1L-GaSe supported on Co(0001) by ML-r²SCAN+rVV10 with HSE06 band edges (remark: this method failed a lab check) → electron barrier 0.74 eV
1L-BiOCl supported on Au(100) by ML-r²SCAN+rVV10 with HSE06 band edges (remark: this method failed a lab check) → electron barrier 0.00 eV
1L-antimonene supported on Cu(100) by ML-r²SCAN+rVV10 with HSE06 band edges (remark: this method failed a lab check) → electron barrier 0.74 eV
1L-MoSe$_{2}$ supported on Cd(0001) by ML-r²SCAN+rVV10 with HSE06 band edges (remark: this method failed a lab check) → electron barrier 0.38 eV
1L-PdSe$_{2}$ supported on HfN(100) by ML-r²SCAN+rVV10 with HSE06 band edges (remark: this method failed a lab check) → electron barrier 1.00 eV
monolayer WSi2N4 on Pd(110) by ML-r²SCAN+rVV10 with HSE06 band edges (remark: this method failed a lab check) → electron barrier 1.00 eV
monolayer SnSe on Cu(110) by ML-r²SCAN+rVV10 with HSE06 band edges (remark: this method failed a lab check) → electron barrier 0.56 eV
1L-Sb$_{2}$Te$_{3}$ supported on Os(0001) by ML-r²SCAN+rVV10 with HSE06 band edges (remark: this method failed a lab check) → electron barrier -0.22 eV
1L-WS$_{2}$ supported on CuZn(110) by ML-r²SCAN+rVV10 with HSE06 band edges (remark: this method failed a lab check) → electron barrier 0.56 eV
1L-GaSe supported on VTe$_{2}$ by ML-r²SCAN+rVV10 with HSE06 band edges (remark: this method failed a lab check) → electron barrier 1.42 eV
monolayer ZrNCl on Ag(100) by ML-r²SCAN+rVV10 with HSE06 band edges (remark: this method failed a lab check) → electron barrier 0.11 eV
1L-HfS$_{2}$ supported on HfN(100) by ML-r²SCAN+rVV10 with HSE06 band edges (remark: this method failed a lab check) → electron barrier 0.22 eV